Estimates, from a fitted model

For each compound: ML-estimated work function [eV]; ML-estimated total thermal conductivity [W/(m K)]; ML-estimated volume per atom [Å³/atom]
LaGeSeBr5: 5.12, 0.64, 31.4
Sm0.8La0.2: 2.93, 8.1, 33.7
Bi3Ag3Nb2Y2O14: 5.05, 0.83, 14.05
La0.31Sr0.69B6: 2.53, 25.7, 10.33
In4Li2Te7: 5.06, 1.60, 32.7
CH6NTeCl3: 5.08, 1.03, 15.22
Ho0.15Bi0.85SCl: 5.08, 0.67, 25.4
Pd0.25Sr0.75: 2.52, 7.4, 39.2